Estimates from a network trained on simulations for possibly hypothetical materials.

CaAg2In10 (Fmmm)
functional: ML-r2SCAN meta-GGA
imaginary part of the dielectric constant due to interband transitions at 0.75 eV: 107

Rb3Fr2CsF6 (C2/m)
functional: ML-r2SCAN meta-GGA
cohesive energy with SOC: 3.6 eV atom⁻¹

BaPtSi (P2_13), neutral platinum vacancy, at the Pt-rich extreme
functional: ML-r2SCAN meta-GGA
ΔEf without atomic relaxation: 3.5 eV

SrY2Se4 (Cmcm)
functional: ML-r2SCAN meta-GGA
r²SCAN bandgap excluding SOC: 1.4 eV

O2Rh4Zn2B (F-43m)
functional: ML-r2SCAN meta-GGA
r.m.s. Fermi speed: 3.9 ×10⁵ m/s

AgCa2Cl5 (C2/c)
functional: ML-r2SCAN+rVV10 shifted to the HSE06 gap
birefringence Δn at 589 nm: 0.03

Hf6Rh5Ag (Immm)
functional: ML-r2SCAN meta-GGA
real part of the dielectric function at 633 nm: -5

Rb2ThAt6 (Fm-3m)
functional: ML-r2SCAN shifted to the HSE06 gap + SOC
ideal solar cell efficiency for a 0.5 μm thick absorber with direct absorption only: 8 %

RbV(HPN3)2 (Cmc2_1)
functional: ML-HSE06 hybrid DFT
electronic polarisability: 16 Å³ per formula unit

FrHSe2O6F2 (C2/c)
functional: ML-r2SCAN shifted to the HSE06 gap
optical anisotropy Δn in the long-wavelength limit: 0.08

Fe5GaGe2 (I4/mmm)
functional: ML-r2SCAN meta-GGA
imaginary part of the dielectric constant due to interband transitions at 1.5 eV: 24

ZrTi13Zn7InCu9 (P4mm)
functional: ML-r2SCAN meta-GGA
plasmonic quality factor −ε1/ε2 at 633 nm: 0.1

MnB2S4O16 (P2_1/c)
functional: ML-r2SCAN+U
speed of sound (longitudinal): 4.8 km s⁻¹

CaBi2O4 (P4_2/mbc)
functional: ML-r2SCAN + SOC
linear-in-k valence-band spin-splitting parameter: 0.000 eV Å

Cu3Fe5 (Cmmm)
functional: ML-r2SCAN meta-GGA
reflectivity for light of wavelength 450 nm: 53 %

TiPtZn (Pnma)
functional: ML-r2SCAN meta-GGA
reflectivity for light of wavelength 633 nm: 56 %